## 1L-SnSe2/TiSe2
ML-r2SCAN+rVV10 results
unrelaxed work of adhesion: 0.24 J/m2

## 1L-ZrS3/Re(10-10)
ML-r2SCAN+rVV10 results
unrelaxed work of adhesion: 4.91 J/m2

## 1L-Sb2Te3/Mo(110)
ML-r2SCAN+rVV10 results
unrelaxed work of adhesion: 2.92 J/m2

## 1L-MoTe2/PdTe2
ML-r2SCAN+rVV10 results
unrelaxed work of adhesion: 0.31 J/m2

## monolayer PdS2 on PtTe
ML-r2SCAN+rVV10 results
unrelaxed work of adhesion: 0.32 J/m2

## 1L-ZrSe2/TiC(100)
ML-r2SCAN+rVV10 results
unrelaxed work of adhesion: 0.54 J/m2

## 1L-BiOI/RuAl(110)
ML-r2SCAN+rVV10 results
unrelaxed work of adhesion: 0.70 J/m2

## 1L-ZrSe3/PtTe
ML-r2SCAN+rVV10 results
unrelaxed work of adhesion: 0.35 J/m2

## 1L-GeSe/V(110)
ML-r2SCAN+rVV10 results
unrelaxed work of adhesion: 4.86 J/m2

## 1L-MoSi2N4/Rh(110)
ML-r2SCAN+rVV10 results
unrelaxed work of adhesion: 0.82 J/m2

## 1L-MoSSe (S side down)/Tl(10-10)
ML-r2SCAN+rVV10 results
unrelaxed work of adhesion: 0.47 J/m2

## 1L-MoSi2N4/TaC(100)
ML-r2SCAN+rVV10 results
unrelaxed work of adhesion: 0.48 J/m2

## 1L-MoTe2/IrO2(110)
ML-r2SCAN+rVV10 results
unrelaxed work of adhesion: 0.55 J/m2

## 1L-GeSe/VN(100)
ML-r2SCAN+rVV10 results
unrelaxed work of adhesion: 0.79 J/m2

## 1L-arsenene/Mg(10-10)
ML-r2SCAN+rVV10 results
unrelaxed work of adhesion: 0.53 J/m2

## monolayer ZrSe3 on TaN(100)
ML-r2SCAN+rVV10 results
unrelaxed work of adhesion: 3.01 J/m2

## 1L-α-In2Se3 (tetrahedral In down)/PtTe2
ML-r2SCAN+rVV10 results
unrelaxed work of adhesion: 0.29 J/m2

## 1L-ZrS3/IrO2(110)
ML-r2SCAN+rVV10 results
unrelaxed work of adhesion: 0.80 J/m2

## monolayer ZrS2 on TaN(100)
ML-r2SCAN+rVV10 results
unrelaxed work of adhesion: 2.10 J/m2

## 1L-BiOBr/Ir(110)
ML-r2SCAN+rVV10 results
unrelaxed work of adhesion: 0.76 J/m2

## 1L-MoS2/Ni(100)
ML-r2SCAN+rVV10 results
unrelaxed work of adhesion: 1.78 J/m2

## 1L-h-BN/Ga(010)
ML-r2SCAN+rVV10 results
unrelaxed work of adhesion: 0.22 J/m2

## monolayer GeSe on Ir(110)
ML-r2SCAN+rVV10 results
unrelaxed work of adhesion: 4.31 J/m2

## 1L-PdSe2/Fe(110)
ML-r2SCAN+rVV10 results
unrelaxed work of adhesion: 3.82 J/m2